# Values estimated by a neural network for possibly hypothetical materials

Na6LaTm4AlSe12 (space group Pm, No. 6), Tm on the Na site; ML-r2SCAN+rVV10 with HSE06 band edges (remark: further charges may be stable; 4f levels left out); ε(0/+) − Ev: 2.62 eV
RbIO4 (space group I41/a), interstitial H; ML-r2SCAN with HSE06 band edges (remark: further charges may be stable); ε(0/+) − Ev: 2.93 eV
ZnInGaO4 (space group R3m, No. 160), Cr substituting for In; ML-HSE06 (remark: further charges may be stable); ε(0/+) − Ev: 1.41 eV
Zn2HfO4 (space group Imma, No. 74), Al substituting for Zn; ML-r2SCAN with HSE06 band edges (remark: further charges may be stable); ε(0/+) − Ev: 3.94 eV
Li3BN2 (space group P21/c), S on N's site; ML-HSE06 (remark: further charges may be stable); ε(0/+) − Ev: 3.19 eV
NdOF (space group P4/nmm, No. 129), O vacancy; ML-r2SCAN with HSE06 band edges (remark: further charges may be stable; 4f levels left out); ε(0/+) − Ev: 4.55 eV
Hf3ZrSe8 (space group R-3m), Se vacancy; ML-r2SCAN+rVV10 with HSE06 band edges (remark: further charges may be stable); ε(0/+) − Ev: 1.02 eV
Fr5CuSb2 (space group R-3m, No. 166), Fr vacancy; ML-r2SCAN+rVV10 with HSE06 band edges (remark: further charges may be stable); ε(0/+) − Ev: 0.04 eV